orthorhombic Rb3Li4SmSe5 (rubidium lithium samarium selenide) [Cmcm, No. 63] by ML-r²SCAN+rVV10 -> κL,min 0.505 W/mK